According to ML-DFT-HSE06, scandium(III) telluride (space group P3$_1$, no. 144) has a ΔE$_f$ of -1.42 eV atom⁻¹.
At the ML-DFT-r2SCAN level, a BiLa/a-ZrO$_2$ gate stack (remark: a learned potential made the glass) shows an ideal work of separation with unrelaxed surfaces of 2.25 J m⁻².
According to ML-r2SCAN+rVV10, Cs$_2$Sc$_2$Bi$_2$S (space group I4/mmm, no. 139) has a free-carrier plasma frequency of 1.27 eV.
According to ML-r2SCAN+rVV10 with HSE06 band edges, a HfS$_2$(0001)/CuInSe$_2$(101) heterostructure has an E$_v$(HfS$_2$) - E$_v$(CuInSe$_2$) of -0.96 eV.
At the ML-DFT-r2SCAN level, Sc$_3$Mg$_3$Pd$_2$Au (space group P$\bar{6}$2m, no. 189) shows a G of 19.3 GPa.
At the ML-r2SCAN+rVV10 with HSE06 band edges level, SnO monolayer on a Pt(110) electrode (remark: this method failed a lab check) shows a barrier height Φ$_{Bn}$ of 2.16 eV.
At the ML-r2SCAN+rVV10 level, SrCO$_3$(100) on an InBO$_3$(10$\bar{1}$1) substrate (remark: this method failed a lab check) shows an ideal work of separation of 1.16 J m⁻².
At the ML-r2SCAN+rVV10 level, glassy Ga$_{19}$Ge$_{23}$Se$_{58}$ (remark: a learned potential made the glass) shows a mass density of 4.66 g/cm3.
According to ML-DFT-r2SCAN, Sr and Ge on each other's sites in BaSr3Ge (space group P-1) (charge: 0) has a total energy change on exchanging the positions of two nearby atoms of 1.99 eV.
At the ML-DFT-r2SCAN level, the (211) surface of HfAgOs (space group Imma) shows a WF of 4.20 eV.
At the ML-DFT-HSE06 level, strontium pyroniobate (space group R$\bar{3}$m, no. 166) shows an estimated band gap of 3.82 eV.
At the ML-DFT-r2SCAN level, Fe$_2$RhAu (space group P4/mmm, no. 123) shows a free-carrier plasma frequency of 6.01 eV.
At the ML-DFT-r2SCAN level, AuTaO$_3$ (space group C2/m, no. 12) shows an optical dielectric constant calculated with r2SCAN of 5.32.
At the ML-r2SCAN+rVV10 level, C$_6$H$_4$BO$_2$Br (space group C2/c, no. 15) shows a ΔE$_f$ of -0.41 eV atom⁻¹.
At the ML-HSE06 with spin-orbit coupling where it matters, averaged at 300 K, over all directions level, YTiTe2 (space group P63/mmc) shows an average hole effective mass (HSE06) of 0.94 m0.
According to ML-DFT-r2SCAN, AsCu3Ni4O12 (space group Im-3) has an estimated band gap of 0.00 eV.